Machine-learning estimates for real and hypothetical materials (not first-principles results)

ML-r²SCAN predicts that ZrSc₇Ge₈Sb₈ (space group No. 123) has an electrical resistivity at 300 K of 23.7 μΩ-cm.

ML-r²SCAN+rVV10 with HSE06 band edges gives a film of In(101) on SnO₂(110) an Ec − EF at the interface of -0.49 eV.

ML-PBEsol gives Ba₁₂MgAg₆(310) surface (space group No. 204) a work function φ of 2.47 eV.

an ML model of a dielectric-dependent hybrid + spin-orbit coupling gives the NaTa₀.₅Sb₀.₅O₃/NaNb₀.₇₅Sb₀.₂₅O₃ heterojunction (substrate: BiGaO₃(001)) (remark: this method failed a lab check) a CBO (NaNb₀.₇₅Sb₀.₂₅O₃ − NaTa₀.₅Sb₀.₅O₃) of -1.26 eV.

ML-r²SCANh gives SO (space group No. 144) an ε∞ of 3.14.

ML-r²SCAN predicts that melt-quenched amorphous As₂₅Se₆₃Te₁₂ (remark: a learned potential made the glass) has a static relative permittivity of 13.1.

ML-r²SCAN predicts that Zr at infinite dilution in Mn (space group No. 227) has an enthalpy of dissolution of the solute from its elemental form of 0.17 eV.

ML-r²SCAN predicts that Mn₆CoIr(112̄0) surface (space group No. 187) has a surface formation energy of 1.92 J/m^2.

ML-r²SCAN gives Ca₉C₂Sb₂Co (space group No. 164) a rigidity modulus of 29.2 GPa.

ML-r²SCAN+rVV10 gives cubic BaF₂(110) on top of orthorhombic Sb₂S₃(100) (remark: this method failed a lab check) an ideal work of separation (W_sep) of 0.26 J/m^2.

ML-r²SCAN predicts that YRuSi (space group No. 62) (remark: without LO-TO splitting) has a highest-frequency Γ mode without LO–TO splitting of 343 cm^-1.

ML-r²SCAN gives La₂TiMn₂GaC₆ (space group No. 1) a bulk modulus B of 126 GPa.